# Predictions of a model fitted to DFT for materials that may not exist (not calculations)

Crystal  Method  Remark  Result
ZnGeAs2(100)/rhombohedral Al2O3(0001) junction  ML-r2SCAN+rVV10 with HSE06 band edges  -  VBO (ZnGeAs2 relative to Al2O3) 3.23 eV
ZnGeP2(110)/ZnSe(111)A junction  ML-r2SCAN+rVV10 with HSE06 band edges  -  VBO (ZnGeP2 relative to ZnSe) 0.49 eV
CaPdF6(11-20)/GaAs(111)A junction, coincidence cell 2  ML-r2SCAN+rVV10 with HSE06 band edges  -  VBO (CaPdF6 relative to GaAs) -3.41 eV
I4/mcm Ba3SiO5(001) on P63/mmc MoSe2(0001)  ML-r2SCAN+rVV10 with HSE06 band edges  -  VBO (Ba3SiO5 relative to MoSe2) 0.47 eV
hexagonal GaN(10-10)/trigonal Si3N4(10-10) junction, coincidence cell 2  ML-r2SCAN+rVV10 with HSE06 band edges  -  VBO (GaN relative to Si3N4) -0.17 eV
BaS(100)/SrY2O4(001) junction  ML-r2SCAN+rVV10 with HSE06 band edges  -  VBO (BaS relative to SrY2O4) 1.08 eV
PtF4(010)/Cu2HgSiS4(010) junction  ML-r2SCAN+rVV10 with HSE06 band edges  -  VBO (PtF4 relative to Cu2HgSiS4) -1.57 eV
Ba3In2O6(001)/orthorhombic CsPbBr3(010) junction  ML-r2SCAN+rVV10 with HSE06 band edges  -  VBO (Ba3In2O6 relative to CsPbBr3) -1.36 eV
K2PtCl6(110)/CsF(110) junction  ML-r2SCAN+rVV10 with HSE06 band edges  -  VBO (K2PtCl6 relative to CsF) -0.55 eV
Ba2ZnO3(001)/Bi4Ge3O12(110) junction  ML-r2SCAN+rVV10 with HSE06 band edges  -  VBO (Ba2ZnO3 relative to Bi4Ge3O12) 0.62 eV
F-43m CdSe(110) on P-3m1 SnS2(0001)  ML-r2SCAN+rVV10 with HSE06 band edges  -  VBO (CdSe relative to SnS2) 1.20 eV
Ba2HfS4(101)/CuInS2(103) junction  ML-r2SCAN+rVV10 with HSE06 band edges  -  VBO (Ba2HfS4 relative to CuInS2) -0.82 eV
tetragonal HfO2(001)/Li2Se(110) junction  ML-r2SCAN+rVV10 with HSE06 band edges  -  VBO (HfO2 relative to Li2Se) -2.64 eV
I-42d CuInSe2(110) on P-6m2 InSe(0001)  ML-r2SCAN+rVV10 with HSE06 band edges  -  VBO (CuInSe2 relative to InSe) 0.29 eV
P-3m1 SrMg2Sb2(0001) on F-43m ZnSe(110)  ML-r2SCAN+rVV10 with HSE06 band edges  -  VBO (SrMg2Sb2 relative to ZnSe) 1.02 eV
PrBr3(10-10)/BiOI(001) junction, coincidence cell 2  ML-r2SCAN+rVV10 with HSE06 band edges  4f levels left out  VBO (PrBr3 relative to BiOI) -0.79 eV
trigonal SiO2(01-11)/BaZrO3(110) junction  ML-r2SCAN+rVV10 with HSE06 band edges  -  VBO (SiO2 relative to BaZrO3) -1.37 eV
trigonal La2O3(0001)/CsCl(110) junction  ML-r2SCAN+rVV10 with HSE06 band edges  -  VBO (La2O3 relative to CsCl) 1.04 eV
SiC(110) (F-43m)/LiH(100) junction  ML-r2SCAN+rVV10 with HSE06 band edges  -  VBO (SiC relative to LiH) 1.07 eV
La2GeI2(0001)/rhombohedral Al2O3(01-12) junction  ML-r2SCAN+rVV10 with HSE06 band edges  -  VBO (La2GeI2 relative to Al2O3) 2.77 eV
Pnnm CaCl2(010) on R-3c LaAlO3(10-14)  ML-r2SCAN+rVV10 with HSE06 band edges  -  VBO (CaCl2 relative to LaAlO3) -0.07 eV
Li2Te(111)/Rb2SnCl6(111) junction  ML-r2SCAN+rVV10 with HSE06 band edges  -  VBO (Li2Te relative to Rb2SnCl6) 3.24 eV
AlP(110)/SrF2(111) junction, coincidence cell 2  ML-r2SCAN+rVV10 with HSE06 band edges  -  VBO (AlP relative to SrF2) 5.36 eV
GaPO4(0001)/Al4CO4(110) junction  ML-r2SCAN+rVV10 with HSE06 band edges  -  VBO (GaPO4 relative to Al4CO4) -2.04 eV
RuGa2(010)/WSe2(0001) junction  ML-r2SCAN+rVV10 with HSE06 band edges  -  VBO (RuGa2 relative to WSe2) 0.90 eV
NaF(100)/ZrSiO4(110) junction  ML-r2SCAN+rVV10 with HSE06 band edges  -  VBO (NaF relative to ZrSiO4) -1.46 eV
MgCl2(0001)/Bi2MgO6(100) junction  ML-r2SCAN+rVV10 with HSE06 band edges  -  VBO (MgCl2 relative to Bi2MgO6) -0.37 eV
CuInS2(110)/tetragonal ZrO2(100) junction  ML-r2SCAN+rVV10 with HSE06 band edges  -  VBO (CuInS2 relative to ZrO2) 2.97 eV
Mg2SiO4(101)/ilmenite-type CaSnO3(0001) junction  ML-r2SCAN+rVV10 with HSE06 band edges  -  VBO (Mg2SiO4 relative to CaSnO3) 0.53 eV
SnO2(101)/4H SiC(11-20) junction  ML-r2SCAN+rVV10 with HSE06 band edges  -  VBO (SnO2 relative to SiC) -1.75 eV
Si(110)/LaFeO3(100) junction  ML-r2SCAN+rVV10 with HSE06 band edges  -  VBO (Si relative to LaFeO3) 2.48 eV
InBr(010)/InAs(100) junction  ML-r2SCAN+rVV10 with HSE06 band edges  -  VBO (InBr relative to InAs) -0.14 eV